README: all listed values are machine-learned estimates of what the stated method would give and should not be cited as calculations or measurements. Some random noise has been added.

If you need the segregation energy (energy change on moving the dopant from inside the semiconductor to its most stable interface site) for an interstitial Ti atom at the Si (111) face beneath a layer of TaN (rock salt) (remark: an idealized interface), estimated r²SCAN gives -1.7 eV.
In the estimated r²SCAN description of the Mo_i defect at the ScRu/Si (001) interface (remark: an idealized interface), the interface segregation energy (lowest-energy interface site minus semiconductor bulk site) is -1.7 eV.
At the estimated r²SCAN level, the segregation energy per atom (most stable interface position minus a position inside the semiconductor) for an interface between Nb5Si3 and SiGe (001) containing an interstitial Ru atom (remark: an idealized interface) is -2.8 eV.
For a single Hf interstitial placed at the Mo3Ge-on-Ge (110) interface (remark: an idealized interface), the estimated r²SCAN solute segregation energy (energy with the dopant at its preferred interface site less that with it in the semiconductor) is -3.3 eV.
The entry for substitutional S on the Si site at the boundary between SiGe (001) and a film of amorphous Dy2O3 (remark: an idealized interface; a learned potential made the glass) records the estimated r²SCAN interfacial segregation energy as -1.2 eV.
According to estimated r²SCAN, the segregation energy (negative when the best interface site is more stable than a site inside the semiconductor) for Cr at an interstitial site at the buried interface of TiSi-covered Ge (111) (remark: an idealized interface) equals -2.56 eV.
